In place of calculations or measurements, all entries below give a machine-learned model's estimate of what the named method would yield. Some random noise has been added.

What does ML-predicted HSE give for the complex binding energy (neutral pair from neutral constituents, energy released on pairing) of the Ag_i–Va_S center in 2H-tungsten disulphide? about 2.24 eV.
Q: What is the ML-predicted r2SCAN+rVV10 interfacial work of separation for a layer of Co (0001) on a substrate of Sr-terminated SrHfO3 (101) with a sheet density of 3.0e14 F atoms per cm² sandwiched between them (remark: this method failed a lab check: a work of adhesion's change between two substrates)? A: 1.54 J m-2.
The ML-predicted r2SCAN+rVV10 prediction for the work of separation (relaxed separated slabs minus the joined interface, per unit area, with the impurity on its preferred side) of Ru-terminated RuSi (111) coated with Cu (111), with H at an areal density of 9.8 nm^-2 at the boundary (remark: this method has passed no lab check, and failed one on pairs that react) is about 2.5 J m-2.
Property: binding energy of the added interstitial; system: a vacancy decorated with one C on adjacent substitutional sites in α-Ge with the Ag_i defect attached (remark: all defects neutral); ML-predicted HSE value: 4.11 eV.
We consider a Ni atom occupying a Zn lattice site adjacent to an interstitial Mo atom (Ni_Zn–Mo_i) in zinc blende ZnSe (F-43m, no. 216), for which the ML-predicted HSE binding energy (positive if they attract) (between neutral defects) is 1.9 eV.
